Surrogate-model predictions

When Pd on Si's site next to interstitial C in diamond cubic Si in Fd-3m is calculated with ML-HSE06 (remark: shallow levels aren't counted), the (0/−1) charge transition level above the VBM is 0.75 eV.
When the Si-N pair (Si_La–N_O) in hexagonal La2O3 is calculated with ML-HSE06 (remark: shallow levels aren't counted), the (+4/+3) charge transition level below the CBM is 3.53 eV.
When Cu on Ge's site next to In on Ge's site in alpha-quartz GeO2 in P3121 is calculated with ML-HSE06, the pairing energy for EF = Ev + Eg/2 (isolated defects minus complex) is -0.1 eV.
When the vacancy-Se pair (Vac_Al–Se_N) in wurtzite AlN in #186 is calculated with surrogate HSE06, the pairing energy for Se_N^+1 + Vac_Al^0 ⇌ (Se_N–Vac_Al)^+1 (isolated defects minus complex) is 3.13 eV.